Approximate values from a learned model for materials that may not exist (not first-principles results):

When TiAuZn [P-62m] is calculated with ML-r²SCAN, the ratio of absorption cross-section to particle volume for a small sphere suspended in water at wavelengths of 700 to 1350 nm is 3.64 μm²/μm³.

We ran ML-r²SCAN on Co2PtSi [F-43m] and found that its crystal density is 11.7 g cm⁻³.